These calculated values have been blurred a little, so none is exact

approximate HSE06 predicts that C on B's site next to a vacancy of N in BN (F-43m) (remark: C_B–v_N can rearrange into a lower defect; v_N can rearrange into a lower defect) has a pairing energy ((C$_\text{B}$–Va$_\text{N}$)$^{•}$ from C$_\text{B}^{•}$ + Va$_\text{N}^{×}$, positive = bound) of 2.32 eV.
approximate HSE06 gives Mg on Si's site next to N on C's site in 4H-SiC (P63mc) a pairing energy (neutral defects, positive = bound) of 3.82 eV.
approximate HSE06 predicts that Ca on Ga's site next to F on N's site in wurtzite GaN (P63mc) has a pairing energy (neutral defects, positive = bound) of 3.23 eV.
approximate HSE06 gives Al on Hf's site next to Si on Hf's site in HfO2 (Pca21) a pairing energy (neutral defects, positive = bound) of 0.64 eV.